Na₂Sn₃(CO₃)₃F₂ (space group P6₃/mmc) | ML-r2SCAN+rVV10 | universal anisotropy index: 1.80
Pd5Ga2 (space group Ibam) | ML-r2SCAN | interband ε2 (0.5 eV): 67